Surrogate-model predictions

At the ML-predicted r²SCAN+rVV10 level, Imm2 Cu2SnTe3(121) on Fm-3m PbSe(111) (remark: this method failed a lab check: work of separation) shows a work of separation W_sep of 0.57 J/m^2.
At the ML-predicted r²SCAN+rVV10 level, P63/mmc NiAs(10-10) on R-3c AlF3(10-14) (remark: this method failed a lab check: work of separation) shows a work of separation W_sep of 0.25 J/m^2.